Surrogate-model predictions

[ML-r2SCAN+rVV10] CuRhO₂(101̄4)/Ca₃SnO(110): work of separation = 3.01 J/m²